Formula  Space group  Functional  Remark  Result
CoSi2 (111) with a CuAu (101) overlayer  -  ML-r2SCAN+rVV10  this method failed a lab check  W_sep 2.8 J/m²
(10-10) ScMgNi surface  P-62m  ML-r²SCAN  -  work function Φ 3.3 eV
(102) Rh2CuAl surface  P4/mmm  ML-r²SCAN  -  work function Φ 4.9 eV
BaNbO3 (111) [Pm-3m] contact on Bi2Se3 (0001) [R-3m], lattice match 2  -  ML-r2SCAN+rVV10 with HSE06 band edges  this method failed a lab check  Schottky barrier to the conduction band -0.8 eV
Sc8NP3O3  R-3m  ML-r²SCAN  -  B0 126 GPa
amorphous 85.7SiO2·14.3Y2O3  -  ML-r²SCAN  a learned potential made the glass  formation energy E_f -3.1 eV/atom
Fm-3m HfN(100) on Fddd TiSi2(010)  -  ML-r2SCAN+rVV10  this method failed a lab check  W_sep 2.3 J/m²
amorphous C73Si27 at 2.617 g/cm³  -  ML-r2SCAN+rVV10  a learned potential made the glass  ΔEf 0.5 eV/atom
amorphous 60.9Al2O3·26.1SiO2·13Y2O3  -  ML-r2SCAN with HSE06's shift  a learned potential made the glass; this method failed a lab check  predicted Tauc optical gap 6.0 eV
(015) Ca2Be5Al surface  Amm2  ML-r²SCAN  -  surface energy γ 1.0 J/m²
Ta14Ag3SnSe27  Pmmm  ML-r2SCAN+rVV10  -  modulus of rigidity 29 GPa
amorphous 60HfO2·28BaO·12SrO  -  ML-r2SCAN with HSE06's shift  a learned potential made the glass; this method failed a lab check  predicted Tauc optical gap 5.4 eV